Rough figures, taken from calculations and perturbed at random

Formula, Space group, Case, Method, Remark, Result
4H-silicon carbide, -, defect pair of oxygen substituting for carbon and oxygen substituting for carbon (O_C–O_C), approximate HSE06, -, trap level Et − Ev (−1/0) 3.07 eV
alpha-quartz silica, -, defect pair of interstitial lithium and a silicon vacancy (Li_i–V_Si), approximate HSE06, v_Si(-3) may not be converged, association energy for V_Si⁻³ + Li_i⁺¹ ⇌ (V_Si–Li_i)⁻² (energy cost of separating the pair) 4.9 eV
β-Ga2O3, C2/m, In on Ga's site next to interstitial O, approximate HSE06, -, association energy for In_Ga⁰ + O_i⁰ ⇌ (In_Ga–O_i)⁰ (energy cost of separating the pair) -0.11 eV
wurtzite gallium nitride, P63mc, defect pair of a nitrogen vacancy and carbon substituting for gallium (V_N–C_Ga), approximate HSE06, C_Ga–v_N can rearrange into a lower defect, association energy for neutral pair from neutral constituents (energy cost of separating the pair) 1.58 eV